ML-r2SCAN predicts that Ac1 Bi1 O4 [I4_1md, no. 109] (remark: without LO-TO splitting) has a highest zone-center phonon frequency of 633 cm-1.
ML-r2SCAN+rVV10 gives Sr(H2NO4)2·H2O [P-1, no. 2] (remark: without LO-TO splitting) a highest zone-center phonon frequency of 3701 cm-1.
ML-r2SCAN predicts that O16 Sm1 V4 Y3 [P4/mnc, no. 128] (remark: without LO-TO splitting) has a highest zone-center phonon frequency of 933 cm-1.
ML-r2SCAN gives Cd2 O9 Os1 Po2 Zn1 [P2_1/m, no. 11] (remark: without LO-TO splitting) a highest zone-center phonon frequency of 718 cm-1.